In place of calculations or measurements, all entries below give a machine-learned model's estimate of what the named method would yield. Some random noise has been added.

For Al on a host lattice site and Sb occupying one Ge site side by side in Ge (Fd-3m), the pairing energy (isolated neutral defects minus neutral pair, positive if bound) expected from surrogate HSE06 is about 1.3 eV.
Note on substitutional Te on the Si site at an interface site in the ScRh3 (relaxed from COD 2310176)/Si(001) stack (remark: an idealized interface): segregation energy (negative when the best interface site is more stable than a site inside the semiconductor) with surrogate r2SCAN is about -1.6 eV.
In the case of one O atom in an interstitial position at the interface between TiGe2 and SiGe(001) (remark: an idealized interface), the bulk-to-interface transfer energy (dopant energy at the best interface site minus that in the semiconductor) from surrogate r2SCAN is about -1.89 eV.
Surrogate HSE06 predicts the neutral binding energy (referenced to the two isolated neutral defects, positive if pairing is favoured) for a defect pair in Ge (Fd-3m) with Te substituting for Ge next to substitutional Li to be 2.45 eV.
As for the Ag interstitial in the first coordination shell of the In_Ge substitutional defect in SiGe, ordered as zinc blende (the real alloy is random) (remark: all defects neutral), the binding energy with surrogate HSE06 comes out at 1.62 eV.
Turning to the Bi_Ge substitutional defect in the interfacial region of ScGe/Ge(111) (remark: an idealized interface), the surrogate r2SCAN interfacial dopant segregation energy amounts to -1.1 eV.
For the binding energy (separated minus paired, all defects neutral) for SiGe (F-43m) with the Re_Si substitutional defect sitting right next to the Cr-on-Ge substitution, the surrogate HSE06 value is about 1.9 eV.
Surrogate HSE06 predicts the pair dissociation energy (energy needed to split the neutral pair into isolated neutral defects) for LaAlO3 with the Sb-on-O substitution sitting right next to the La monovacancy to be 7.26 eV.
